Within ML-r²SCAN, an isolated Sb impurity in face-centered cubic Ag is found to have an enthalpy of solution from the pure element of 0.23 eV.

A dilute Ca solute in Au [Fm-3m] was studied in ML-r²SCAN, where its enthalpy of solution from the pure element equals -2.10 eV.

Within ML-r²SCAN, a dilute La solute in Re [P63/mmc] is found to have an enthalpy of solution from the pure element of 4.64 eV.

Within ML-r²SCAN+rVV10, an isolated Cu impurity in rhombohedral Sb [R-3m] is found to have an enthalpy of solution from the pure element of 1.14 eV.

Within ML-r²SCAN, an isolated Au impurity in cubic Nb [P4132] is found to have an enthalpy of solution from the pure element of -0.88 eV.

Within ML-r²SCAN, an isolated Ti impurity in omega-Hf is found to have an enthalpy of solution from the pure element of 0.21 eV.

Within ML-r²SCAN, an isolated Bi impurity in hexagonal La [P63/mmc] is found to have an enthalpy of solution from the pure element of -2.14 eV.

Within ML-r²SCAN+rVV10, an isolated Mn impurity in rhombohedral Bi [R-3m] is found to have an enthalpy of solution from the pure element of 1.04 eV.

Within ML-r²SCAN, a dilute Al solute in Pt [P63/mmc] is found to have an enthalpy of solution from the pure element of -2.92 eV.

An isolated Zn impurity in hexagonal Sr [P63/mmc] was studied in ML-r²SCAN, where its enthalpy of solution from the pure element equals 0.33 eV.

Within ML-r²SCAN, an isolated Ir impurity in cubic Pd [Fm-3m] is found to have an enthalpy of solution from the pure element of 0.46 eV.

Within ML-r²SCAN, an isolated Sb impurity in cubic Al [Fm-3m] is found to have an enthalpy of solution from the pure element of 1.37 eV.

Within ML-r²SCAN, an isolated Co impurity in cubic Rh [Fm-3m] is found to have an enthalpy of solution from the pure element of 0.16 eV.